Machine-learning estimates, not calculations

Q: What does ML-estimated HSE06 give for O replacing a Hf atom paired with a vacancy on the O site in polar orthorhombic HfO2 (remark: shallow levels aren't counted)?
A: The thermodynamic charge transition level (+2/0) from the valence band is 2.74 eV.

Q: What does ML-HSE06 give for Ba at a site normally held by Zr directly beside one Se atom in place of a host O atom in monoclinic ZrO2 (remark: shallow levels aren't counted)?
A: The +2/0 level, VBM-referenced is 1.68 eV.